Approximate values: calculated results with some random noise added.

When interstitial H in alpha-Al2O3 (R-3c) is treated with approximate HSE06, the metastable (-/0) charge transition level below the CBM is about 3.0 eV.
Within the approximate HSE06 approximation, the metastable (-/0) charge transition level below the CBM for a F-for-O substitution paired with a F-for-O substitution in wurtzite BeO takes the value about 0.97 eV.
The value we adopt for the approximate HSE06 metastable (-/0) charge transition level below the CBM of interstitial H paired with an Y-for-Hf substitution in tetragonal HfSiO4 (I41/amd) is about 0.52 eV.
Based on approximate HSE06, the metastable (2-/-) charge transition level below the CBM for C on As's site next to a vacancy of As in zinc-blende GaAs (F-43m) is estimated at about 0.2 eV.
Approximate HSE06 puts the metastable (4-/3-) charge transition level below the CBM for interstitial H paired with a W-for-Hf substitution in monoclinic HfZrO4 (Pc, ordered alloy) (remark: some electrons of W_Hf–H_i(-3) may be the host's own) at -0.10 eV.
